TiB2 on SiGe(001) by ML-DFT (r2SCAN) => areal energy density of the interface 2.34 J m⁻²